Estimates for ideal, clean interfaces

formula & theory & remark & work of separation [J/m²] \\
\hline
Im-3m Nb(100) on Pm-3m Ni3Ge(100) & ML-estimated r2SCAN+rVV10 & - & 4.92 \\
film of Dy(0001) on Mg(10-11) & ML-estimated r2SCAN+rVV10 & - & 1.82 \\
film of MnPt(001) on SrTl(110) & ML-estimated r2SCAN+rVV10 & - & 2.28 \\
film of SrGa$_{4}$(103) on TiC(100) & ML-estimated r2SCAN+rVV10 & - & 1.61 \\
F-43m BN(100) on Cmcm DyCl3(001) & ML-estimated r2SCAN+rVV10 & - & 0.71 \\
film of ZnGa$_{2}$O$_{4}$(100) on AlAs(100) & ML-estimated r2SCAN+rVV10 & - & 3.05 \\
Pnma Cr3C2(001) on Pm-3m BaMoO3(100) & ML-estimated r2SCAN+rVV10 & - & 3.9 \\
film of Be(10-10) on WC(10-10) & ML-estimated r2SCAN+rVV10 & - & 3.77 \\
Pnma Pd3B(001) on Fm-3m K2S(110) & ML-estimated r2SCAN+rVV10 & this method failed a lab check: work of separation & 1.18 \\
Pm-3m KZnF3(110) on Pnma La2TiO5(001) & ML-estimated r2SCAN+rVV10 & - & 1.16 \\
film of Ag(100) on rhombohedral LaAlO$_{3}$(01-12) & ML-estimated r2SCAN+rVV10 & this method failed a lab check: work of separation & 0.85 \\
Pm-3m Pd3Sn(100) on P63/mmc NiSb(10-11) & ML-estimated r2SCAN+rVV10 & - & 3.2 \\
Pbam Ru5Si3(010) on Fm-3m TiN(100) & ML-estimated r2SCAN+rVV10 & - & 2.26 \\
P-421c Pd4S(100) on P63/mmc Hf(10-10) & ML-estimated r2SCAN+rVV10 & - & 5.1 \\
film of ZrGe(010) on Tm$_{2}$O$_{2}$S(01-11) & ML-estimated r2SCAN+rVV10 & this method failed a lab check: work of separation & 1.54 \\
film of rhombohedral InSe(0001) on LaYO$_{3}$(110) & ML-estimated r2SCAN+rVV10 & - & 0.29 \\